These calculated values have been blurred a little, so none is exact

Compound & Case & Functional & Remark & Charge-state transition level (5+/4+) referenced to the VBM [eV] \\
\hline
monoclinic hafnium oxide & $\mathrm{W_{Hf}}$-$\mathrm{C_{O}}$ complex & approximate HSE06 & C_O–W_Hf(+5) has rearranged away from the named sites; the host may rearrange around C_O–W_Hf(+4); C_O–W_Hf can rearrange into a lower defect & 2.28 \\